Rh5GaV4 (P4/mmm, No. 123) by ML-r²SCAN => interband ε2 (5 eV) 10
Ti3SO (Cmcm) by ML-r²SCAN => interband ε2 (5 eV) 6.4
Mg3Rh2PtSn3 (P-62m, No. 189) by ML-r²SCAN => interband ε2 (5 eV) 9
La2Mg4IrAu (P6_3/m, No. 176) by ML-r²SCAN => interband ε2 (5 eV) 5.4
Y4O2N5 (P63/mcm) by ML-r²SCAN => interband ε2 (5 eV) 2.7
Sc2CuZn (P4/mmm, No. 123) by ML-r²SCAN => interband ε2 (5 eV) 7.9
ZrPdAuAl (F-43m, No. 216) by ML-r²SCAN => interband ε2 (5 eV) 12
Ac6Mg4InIrAu6 (Amm2, No. 38) by ML-r²SCAN => interband ε2 (5 eV) 6.2
Zr4CoPdP2 (Cmmm) by ML-r²SCAN => interband ε2 (5 eV) 10
HfMnCr3Co7 (Imma, No. 74) by ML-r²SCAN => interband ε2 (5 eV) 9
Zr2RhPt3Ga4 (P-4m2, No. 115) by ML-r²SCAN => interband ε2 (5 eV) 9
Sc2Pt3InGe4 (P-4m2, No. 115) by ML-r²SCAN => interband ε2 (5 eV) 9
ordered CaIn2Ga0.5Al1.5 (P-4m2, No. 115) by ML-r²SCAN => interband ε2 (5 eV) 3.7
La3Rh9GeB2 (P-3m1, No. 164) by ML-r²SCAN => interband ε2 (5 eV) 10
ZrRh2Zn (P4/mmm) by ML-r²SCAN => interband ε2 (5 eV) 12
Al5GeP4 (I-4m2, No. 119) by ML-r²SCAN => interband ε2 (5 eV) 12